Rough figures, taken from calculations and perturbed at random

{"formula": "β-Ga2O3", "sg": "C2/m", "case": "Mg_Ga-N_O complex", "xc": "approximate HSE06", "binding energy of the complex formed via Mg_Ga(-1) + N_O(+1) → Mg_Ga–N_O(0) [eV]": 0.43}
{"formula": "α-Al2O3", "case": "C_Al-Cl_O complex", "xc": "approximate HSE06", "remark": "C_Al–Cl_O can rearrange into a lower defect", "charge-neutral pair binding energy [eV]": 5.6}
{"formula": "α-quartz SiO2", "case": "arsenic replacing a silicon atom next to an arsenic atom occupying a silicon site", "xc": "approximate HSE06", "remark": "the host may rearrange around As_Si–As_Si(0)", "binding energy associated with As_Si(-1) + As_Si(+1) → As_Si–As_Si(0) [eV]": 2.48}
{"formula": "wurtzite ZnO", "case": "Cu atom occupying a Zn site next to a Zn vacancy", "xc": "approximate HSE06", "pair binding energy at total charge +1 [eV]": 0.16}
{"formula": "β-Si3N4", "case": "nearest-neighbor pair of an O interstitial and a Si vacancy", "xc": "approximate HSE06", "remark": "v_Si–O_i(0) can rearrange into a lower defect; v_Si–O_i can rearrange into a lower defect; v_Si can rearrange into a lower defect", "binding energy (positive if they attract) (v_Si(0) + O_i(0) → v_Si–O_i(0)) [eV]": 2.74}
{"formula": "C-type Y2O3", "case": "Si on Y's site next to a vacancy of O", "xc": "approximate HSE06", "remark": "some electrons of Si_Y(-2) may be the host's own", "complex binding energy with E_F at the conduction band's bottom [eV]": 1.39}
{"formula": "Hf0.5Zr0.5O2 in hafnia's polar orthorhombic form, with Hf and Zr in alternate (001) planes", "case": "1NN complex of W occupying one Hf site with one Y atom in place of a host Zr atom", "xc": "approximate HSE06", "charge-conserving binding energy for W_Hf(0) + Y_Zr(-1) → W_Hf–Y_Zr(-1) [eV]": -0.66}
{"formula": "rock-salt MgO", "case": "N_O-V_Mg complex", "xc": "approximate HSE06", "remark": "N_O–v_Mg can rearrange into a lower defect", "complex binding energy, N_O(-1) + v_Mg(-2) → N_O–v_Mg(-3) [eV]": -1.68}
{"formula": "4H-SiC", "case": "Mg on Si's site next to Ti on Si's site", "xc": "approximate HSE06", "reaction energy gain for Mg_Si(-1) + Ti_Si(0) → Mg_Si–Ti_Si(-1) [eV]": 0.28}
{"formula": "quartz-type GeO2", "case": "Y_Ge-Y_Ge pair", "xc": "approximate HSE06", "remark": "Y_Ge–Y_Ge(-2) has rearranged away from the named sites; Y_Ge can rearrange into a lower defect", "complex binding energy, Y_Ge(-1) + Y_Ge(-1) → Y_Ge–Y_Ge(-2) [eV]": 0.02}
{"formula": "monoclinic ZrO2", "sg": "P21/c", "case": "substitutional N on the O site with Sc occupying one Zr site as its nearest neighbour", "xc": "approximate HSE06", "remark": "N_O–Sc_Zr(0) is lower with its parts further apart", "E_B (neutral) [eV]": 1.9}
{"formula": "wurtzite GaN", "sg": "P63mc", "case": "nearest-neighbor pair of an extra, interstitial Li atom and Cd substituting for Ga", "xc": "approximate HSE06", "binding energy when E_F lies at the valence band's top [eV]": 0.32}
{"formula": "diamond-cubic Ge", "sg": "Fd-3m", "case": "first-neighbour pair formed by a single Ga atom replacing Ge and one F atom in an interstitial position", "xc": "approximate HSE06", "binding energy (positive if they attract) (Fermi level at the valence band's top) [eV]": 1.04}
{"formula": "2H-MoS2", "sg": "P63/mmc", "case": "N-on-S substitution immediately neighbouring substitutional N on the S site", "xc": "approximate HSE06", "binding energy of the neutral pair [eV]": 0.57}
{"formula": "Cu2O", "sg": "Pn-3m", "case": "first-neighbour pair formed by interstitial H and the Zn_Cu substitutional defect", "xc": "approximate HSE06", "binding energy of the complex formed via Zn_Cu(0) + H_i(0) → Zn_Cu–H_i(0) [eV]": 0.97}
{"formula": "SiGe, ordered as zinc blende (the real alloy is random)", "case": "Sb on Si's site next to interstitial O", "xc": "approximate HSE06", "binding energy for Sb_Si(+1) + O_i(0) + 2 e⁻ → Sb_Si–O_i(-1) [eV]": 0.03}